Machine-learning estimates, not calculations

Calculations on the first-neighbour pair formed by one Sc atom in place of a host Si atom and Au substituting for C in 4H-SiC (P63mc) with ML-predicted HSE06 (remark: shallow levels aren't counted) yield a 0/-1 level, VBM-referenced of 1.44 eV.
Calculations on the +3 state of interstitial As atoms in WS2 (P63/mmc) (bulk 2H) with surrogate HSE06 yield an activation energy for migration of 1.3 eV.
With surrogate HSE06, we obtain for a single W atom replacing Al and substitutional Y on the Al site side by side in corundum (Al2O3) (remark: shallow levels aren't counted) a thermodynamic -1/-2 level above the valence band of 7.24 eV.
With ML-predicted HSE06, we obtain for an interstitial F atom immediately neighbouring the C_i defect in zinc-blende GaAs (remark: shallow levels aren't counted) an energy of the +1/0 transition below the conduction band bottom of 0.8 eV.
Calculations on a nearest-neighbor pair of tantalum in place of one gallium atom and a carbon atom occupying a gallium site in wurtzite GaN (P63mc) with ML-estimated HSE06 yield a binding energy (positive if they attract) (C_Ga(+1) + Ta_Ga(0) → C_Ga–Ta_Ga(+1)) of 0.94 eV.
Calculations on the Zr-on-In substitution immediately neighbouring the La-on-In substitution in bixbyite In2O3 (Ia-3) with surrogate HSE06 (remark: shallow levels aren't counted) yield a location of ε(+2/+1) above the valence band edge of 0.13 eV.
Calculations on a nearest-neighbor pair of an extra, interstitial C atom and Nb replacing an Al atom in wurtzite AlN with surrogate HSE06 (remark: shallow levels aren't counted) yield a ε(-1/-2) above the valence band maximum of 4.81 eV.
With ML-HSE06, we obtain for Mo_i in charge state +3 in BAs (zinc-blende) a rate-limiting migration barrier of 2.78 eV.
Calculations on the Be_Ge-Cl_i pair in rutile GeO2 (P42/mnm) with ML-HSE06 (remark: shallow levels aren't counted) yield a E(+3/+1) − E_VBM of 0.03 eV.
Calculations on a complex of Be substituting for Zr and a Hf atom occupying a Zr site in monoclinic ZrO2 with surrogate HSE06 yield a binding energy (positive if they attract) (Be_Zr(+2) + Hf_Zr(0) → Be_Zr–Hf_Zr(+2)) of 0.03 eV.
With surrogate HSE06, we obtain for Y on the Si sublattice and Al occupying one Si site on neighbouring sites in β-Si3N4 (remark: shallow levels aren't counted) a E(0/-1) − E_VBM of 0.86 eV.
With ML-estimated HSE06, we obtain for a single Pd atom replacing Si paired with the Se_Si substitutional defect at nearest-neighbour distance in diamond cubic Si (Fd-3m) (remark: shallow levels aren't counted) a (+1/0) level measured from the valence band maximum of 0.71 eV.
With ML-estimated HSE06, we obtain for C on Hf's site next to Ta on Hf's site in monoclinic HfO2 (remark: shallow levels aren't counted) a -1/-3 level, VBM-referenced of 4.74 eV.
With surrogate HSE06, we obtain for Br migration by the interstitial mechanism in LaAlO3 (R-3c) (rhombohedral, charge +3) an activation energy for migration of 2.1 eV.
Calculations on a nearest-neighbor pair of a C interstitial and a missing O atom in α-quartz SiO2 with ML-predicted HSE06 (remark: shallow levels aren't counted) yield a location of ε(-1/-2) above the valence band edge of 6.8 eV.
Calculations on Al in place of one Zr atom beside Ag at a Zr site in HfZrO4 (Pc) (an ordered alloy) with ML-estimated HSE06 yield a binding energy when E_F lies at the host's own trapped hole's level of 0.91 eV.